Estimates only: a machine-learned model predicted what each named method would give, and no value below is a calculation or measurement. Some random noise has been added.

Estimated HSE06 hybrid DFT pairing energy for neutral defects (positive = bound) for the C_O–Pt_i pair in zinc oxide ZnO: 3.6 eV.
As for P on As's site next to interstitial N in cubic BAs (F-43m), the E_b (neutral pair from neutral constituents, energy cost of separating the pair) with estimated HSE06 hybrid DFT comes out at 1.0 eV.
For an Au interstitial paired with a Br substitutional on O in rhombohedral perovskite lanthanum aluminate, the E_bind (positive = bound) for neutral defects expected from estimated HSE06 hybrid DFT is 2.6 eV.
The entry for platinum substituting for silicon next to a tantalum interstitial defect in zircon-type ZrSiO₄ records the estimated HSE06 hybrid DFT complex binding energy for neutral pair from neutral constituents (isolated defects minus complex) as 8.9 eV.
We report the estimated HSE06 hybrid DFT association energy (positive means attraction) for neutral defects for Se on O's site next to interstitial Cu in β-Ga2O3 (C2/m) as -0.7 eV.
With the estimated HSE06 hybrid DFT functional, the binding energy (positive if they attract) (between neutral defects) for the Co-Al pair (Co_Sn–Al_i) in α-SnO (P4/nmm) works out to about 1.2 eV.
Question: For substitutional antimony on the germanium site next to an interstitial vanadium atom in rutile germanium dioxide (P4_2/mnm, No. 136), what is the association energy for neutral defects (isolated defects minus complex) in estimated HSE06 hybrid DFT? Answer: about -0.54 eV.
When the F-Ge pair (F$_{\mathrm{C}}$–Ge$_{\mathrm{Si}}$) in 3C-SiC (F$\bar{4}$3m, #216) is treated with estimated HSE06 hybrid DFT, the E$_{bind}$ (neutral pair from neutral constituents, positive if bound) is 0.95 eV.
As for Ti on Sc's site next to Ti on Sc's site in cubic Sc2O3 (Ia-3), the pairing energy (positive means attraction) for neutral defects with estimated HSE06 hybrid DFT comes out at 0.47 eV.
